All values below are estimates from a machine-learned model of what the named method would give, not calculations or measurements. Some random noise has been added.

Estimated r²SCAN | rock salt-structured SrO(001) coated with Ru(0001), with 1.1e15 fluorine atoms per square centimetre at the boundary (remark: not checked against measurements) | relaxed separation work (lower of the values for leaving the impurity on the film or on the substrate) | 1.1 J m⁻²
For CoAl(110) in contact with Mo-terminated A15-structured Mo3Si(001) across an interface containing 9.8 atoms/nm² of nitrogen (remark: this method has passed no lab check, and failed one on pairs that react), we find the estimated r2SCAN+rVV10 work of separation (relaxed separated slabs minus the joined interface, per unit area, with the impurity on its preferred side) to be 2.8 J m⁻².
According to estimated r2SCAN+rVV10, the work of adhesion (energy per area to part the interface into relaxed surfaces, leaving the impurity where the energy is lower) for Pt(001) on delafossite-structured PtCoO2(01-12) with 1.2e15 atoms/cm² of nitrogen between them (remark: this method has passed no lab check, and failed one on pairs that react) equals about 0.5 J m⁻².
Modelling the NiAl(110)/rutile-structured MgF2(110) junction incorporating oxygen impurities at 1.1e15 cm⁻² (remark: not checked against measurements) with estimated r²SCAN, one finds that the interfacial work of separation is 0.6 J m⁻².
With exchange and correlation described by estimated r²SCAN, the film-substrate work of separation (including relaxation, with the impurity remaining on the surface where it is more stable) for an overlayer of CuAu(101) on CrB-structured TaB(111) with a sheet density of 1.3e15 carbon atoms per cm² at the buried interface (remark: not checked against measurements) is about 1.0 J m⁻².
Method: estimated r2SCAN+rVV10; property: relaxed work of adhesion; structure: a layer of Pt(111) on a substrate of rutile-structured SnO2(101) with 1.2e15 atoms/cm² of hydrogen sandwiched between them (remark: this method failed a lab check: a work of adhesion's change between two substrates); value: 0.82 J m⁻².
With the estimated r²SCAN functional, the interfacial work of separation (both surfaces relaxed, impurity retained by the one that binds it more strongly) for a layer of Co(0001) on a substrate of fluorite-structured CaF2(111) with hydrogen at 0.21 monolayer coverage sandwiched between them (remark: not checked against measurements) works out to about 0.40 J m⁻².
The estimated r2SCAN+rVV10 result for the film-substrate work of separation (including relaxation, with the impurity remaining on the surface where it is more stable) of X2 oxyorthosilicate-structured Y2SiO5(-111) coated with W(110), with 4.0e14 atoms/cm² of chlorine at the boundary (remark: this method failed a lab check: a work of adhesion's change between two substrates) is about 0.48 J m⁻².
System: wurtzite-structured ZnO(10-10) coated with Cu(001), with 9.0 atoms of hydrogen per square nanometre at the boundary (remark: this method failed a lab check: a work of adhesion's change between two substrates); functional: estimated r2SCAN+rVV10; film-substrate work of separation (including relaxation, with the impurity remaining on the surface where it is more stable): 1.4 J m⁻².
The separation energy per unit area (after relaxation, impurity kept on the side that minimizes the energy) that estimated r²SCAN assigns to V-terminated cubic perovskite-structured SrVO3(001) covered first with titanium at 2/3 monolayer coverage and then with V(110) (remark: not checked against measurements) is 3.9 J m⁻².
Modelling an overlayer of Mo(110) on HfO2(100) (polar orthorhombic hafnia type) with manganese at 9.9 atoms per nm² at the buried interface (remark: this method failed a lab check: a work of adhesion's change between two substrates) with estimated r2SCAN+rVV10, one finds that the relaxed interfacial work of separation is 2.4 J m⁻².
Estimated r2SCAN+rVV10 predicts the film-substrate work of separation (including relaxation, with the impurity remaining on the surface where it is more stable) for Sn(100)/rock salt-structured HfC(001) with nitrogen impurities at 3.7e14 cm⁻² between film and substrate (remark: this method has passed no lab check, and failed one on pairs that react) to be 1.1 J m⁻².
Next is Rh(001) on B-terminated aluminium diboride-structured NbB2(0001) with 6.0 atoms/nm² of hydrogen where the two meet (remark: this method has passed no lab check, and failed one on pairs that react), where estimated r2SCAN+rVV10 puts the relaxed separation energy per unit area at about 4.3 J m⁻².
